Surrogate-model predictions

| Compound | Space group | Case | Functional | Result |
|---|---|---|---|---|
| monoclinic HfO2 | - | (V(Hf)–Cd(Hf)) defect complex | surrogate HSE06 | binding energy of the complex (neutral defects, positive if bound) 1.14 eV |
| α-Al2O3 | R-3c | (Cr(i)–F(O)) defect complex | ML-HSE06 | binding energy of the complex ((F(O)–Cr(i))⁺¹ formed from F(O)⁺¹ + Cr(i)⁰, positive if bound) 0.41 eV |